Estimates, from a fitted model

ML-estimated fundamental gap [electronvolts]
Al2Ba0.2CaN6Si2Sr0.8 [P1] = 4.37
BaGa₀.₉₇In₀.₀₃SbS = 0.97
Li₃CdNO₅ = 4.03
Ag₃RbBr₂Cl₂ = 2.90
Ni₄Gd₄Rb₂S₉ = 1.08
AgBe2GaS4 = 3.54
TiSO = 1.18
Sn₃Cd₃O₅F₆ = 4.02
Gd₂Ba₃P₄Se₁₆ = 2.28
TlNaS₂ = 2.09
Sr₉Si₂Bi₃Br₃O₁₆ = 3.45
Pb₂HfCs₂Se₅ = 1.39
Pr₃IrO₅.₆Se₁.₄ = 1.64
In₀.₅Sc₁.₅O₃ = 5.14
RhDySrS₄ = 1.58
N₆Br₃O₂ = 2.35